formula  symmetry  system  theory  remark  result
Ba<sub>3</sub>SrMg<sub>2</sub>P<sub>4</sub>  Pm, monoclinic  -  ML-r²SCAN+rVV10  -  predicted band gap 1.1 eV
PuThRuO<sub>6</sub>  P2<sub>1</sub>, monoclinic  antimony atom occupying a thorium lattice site, growth conditions giving the lowest defect formation energy  ML-r²SCAN with HSE06 band edges  further charges may be stable  energy of defect formation with the Fermi level at the gap centre 1.3 eV
YZrCoRu  Pmmm, orthorhombic  -  ML-r²SCAN  -  predicted band gap 0.0 eV
Cu<sub>2</sub>HfTe<sub>3</sub>  C2/m, monoclinic  vacant copper site  ML-r²SCAN with HSE06 band edges  further charges may be stable  (0/−) defect level above the top of the valence band 0.0 eV
HfTiSbAs  P6<sub>3</sub>mc, hexagonal  -  ML-r²SCAN  without LO-TO splitting  highest phonon wavenumber at q = 0 (without LO–TO splitting) 282 cm-1
Cr<sub>2</sub>CuS  Cmcm, orthorhombic  (111) slab  ML-r²SCAN  -  surface formation energy 1.1 J/m²
KTaO<sub>3</sub>/Ba<sub>0.5</sub>Ca<sub>0.5</sub>Sn<sub>0.75</sub>Ti<sub>0.25</sub>O<sub>3</sub> heterojunction on BaTiO<sub>3</sub>(001)  -  -  an ML model of a dielectric-dependent hybrid + spin-orbit coupling  this method failed a lab check  conduction-band offset (Ba<sub>0.5</sub>Ca<sub>0.5</sub>Sn<sub>0.75</sub>Ti<sub>0.25</sub>O<sub>3</sub> minus KTaO<sub>3</sub>) 1.0 eV
V2MoF8  C2/m  -  ML-r²SCAN+U  -  formation energy -2.9 eV/atom
Ca<sub>2</sub>Rh<sub>2</sub>Sn  C2/c, monoclinic  (11-3) slab  ML-r²SCAN+rVV10  -  WF 3.5 eV
a-Zr<sub>0.7</sub>Ba<sub>0.21</sub>Bi<sub>0.09</sub>O<sub>0.873</sub>N<sub>0.582</sub>  -  -  ML-r²SCAN+rVV10  a learned potential made the glass  modulus of elasticity in tension 95 GPa
Zn0.25Mg0.75Se/Cd0.125Mg0.875Se0.4375Te0.5625 on Zn0.25Cd0.75Se(001)  -  -  ML-HSE06 + spin-orbit coupling  this method failed a lab check  conduction-band offset (Cd<sub>0.125</sub>Mg<sub>0.875</sub>Se<sub>0.4375</sub>Te<sub>0.5625</sub> minus Zn<sub>0.25</sub>Mg<sub>0.75</sub>Se) 0.3 eV
Pnma TiB(001) deposited on P-4m2 AlInAs<sub>2</sub>(001) [zincblende (100)]  -  -  ML-r²SCAN+rVV10  this method failed a lab check  work per unit area to separate the interface into two free surfaces 2.3 J/m²
CaY<sub>2</sub>Mg<sub>3</sub>RhIr<sub>2</sub>  Amm2, orthorhombic  -  ML-r²SCAN  -  bulk modulus K 86 GPa
Ca(001) bonded to TiSi<sub>2</sub>(001) (C54 type)  -  -  ML-r²SCAN+rVV10  this method failed a lab check  reversible work per unit area to separate the interface into two free surfaces 1.7 J/m²
amorphous Al93Ge7 oxide  -  -  ML-r²SCAN+rVV10  a learned potential made the glass  mass density ρ<sub>m</sub> 3.4 g/cc
FeO(OH)  Pnma  -  ML-r²SCAN  -  high-frequency dielectric constant ε<sub>∞</sub> 5.3
Na<sub>3</sub>LiTeO<sub>5</sub>  P-1, triclinic  -  ML-HSE  -  high-frequency dielectric constant ε<sub>∞</sub> 2.8
Rh2Sc3O7  Cm  (010) surface  ML-r²SCAN  -  surface formation energy 1.6 J/m²
CdPdF<sub>6</sub>  R-3, rhombohedral  -  ML-r²SCAN  -  shear modulus μ 17 GPa
SnCr on amorphous ZrO2  -  -  ML-r²SCAN  a learned potential made the glass; this method failed a lab check  WF_eff 4.2 eV
Si<sub>8</sub>Se<sub>8</sub>S<sub>7</sub>O  P-4m2, tetragonal  -  ML-r²SCAN  -  bulk modulus K 13 GPa
SrPrAgSeS<sub>2</sub>  Cmcm, orthorhombic  -  ML-r²SCAN  -  valence-band hole effective mass 1.0 m_0
SrLaAgSe<sub>2</sub>S  Cmcm, orthorhombic  -  ML-r²SCAN and r²SCAN+rVV10  -  high-frequency dielectric constant ε<sub>∞</sub> 6.4
a-Bi<sub>0.92</sub>Hf<sub>0.08</sub>O<sub>0.305</sub>N<sub>0.824</sub>  -  -  ML-r²SCAN+rVV10  a learned potential made the glass  modulus of elasticity in tension 45 GPa